an ML model of the study of a defect (r2SCAN, against HSE06's band edges) predicts that substitutional Na on the Li site in Li3P7 (trilithium heptaphosphide) (P2_12_12_1) (remark: further charges may be stable) has a defect's formation energy in mid-gap, under the growth that favours it of 0.12 eV. ML-r2SCAN predicts that the crystalline Ta3PtC4–amorphous HfSiO4 interface, with 7 O/nm² at the interface (remark: a learned potential made the glass; this method failed a lab check) has an effective work function of 4.58 eV. ML-r2SCAN+rVV10 gives RbGe6Nb24Te24 (P2/m) an energy of formation of -0.63 eV/atom. ML-r2SCAN+D3 predicts that amorphous As44Sb3Se37Te16 (remark: a learned potential made the glass) has a formation energy of 0.03 eV/atom. ML-r2SCAN+rVV10 with HSE06 band edges gives cubic BaNbO3 (110) on a tetragonal Pr2O2Te (101) substrate (remark: this method failed a lab check; 4f levels left out) an electron barrier of 0.71 eV. ML-r2SCAN+rVV10 with HSE06 band edges gives Fm-3m ThO2(110) on Fd-3m Si(110) a valence offset (film less substrate) of -3.86 eV. ML-r2SCAN gives Mg6Zn3Ag2GeS12 (P-1) a bulk modulus of 61 GPa. ML-r2SCAN predicts that a dilute Si impurity in Sn (tin) (I4_1/amd) has a heat of solution from its element of 0.95 eV. ML-r2SCAN predicts that CsTa(PO4)2 (C2/m) (evaluated at temperature T = 300 K) has an isotopically pure lattice thermal conductivity of 1.36 W/(m K). ML-r2SCAN with HSE06's shift predicts that non-crystalline bismuth zirconium oxide (Zr/(Bi+Zr) = 0.48) (remark: a learned potential made the glass; this method failed a lab check) has an estimated Tauc gap of 3.54 eV. ML-r2SCAN gives the (221) surface plane of FePd4Al5 (Cmc2_1) a work function of 4.70 eV. ML-r2SCAN gives the (10-1) surface plane of Fe2Cu3As4P6Pb10O40 (C2/m) an ionization energy of 5.96 eV. ML-r2SCAN predicts that Ca2Mg(CO3)3 (P31c) has a mean electron mass of 2.00 m_e. ML-r2SCAN predicts that HfZrZn4Ni10 (I4/mmm) has an estimated band gap of 0.00 eV. ML-r2SCAN predicts that Al8SiGe (Pmm2) has a bulk modulus of 87 GPa. ML-r2SCAN gives Pd2Si on CdSe(000-1) an interface energy of 0.99 J/m².